Machine-learning estimates, not calculations

Q: What does surrogate r2SCAN+rVV10 give for Pm-3m Ba3SnO(100) on I4/mcm SrS2(001) (remark: this method failed a lab check: work of separation)?
A: The work of separation is 2.41 J/m2.

Task: estimate the surrogate r2SCAN+rVV10 result for P-6m2 TaN(10-10) on Cmc21 BaMgF4(010) (remark: this method failed a lab check: work of separation).
Answer: work of separation 0.48 J/m2